orthorhombic Ag2BiCrS4 (Aem2, No. 39) by ML-r2SCAN + spin-orbit coupling → spin-orbit-induced spin splitting in the conduction band 37 meV